A fitted model's guesses for possibly hypothetical materials (not calculations):

ML-r2SCAN+rVV10 with HSE06 band edges run on Sr2Pb5Cu2S8 (space group Cccm), N on S's site (remark: further charges may be stable) finished: transition level above valence band (0/-1) = 0.01 eV
ML-HSE06 run on BeSe2Zn (space group I-42d, No. 122), lithium-for-zinc substitution (Li(Zn)) (remark: further charges may be stable) finished: transition level above valence band (0/-1) = 0.14 eV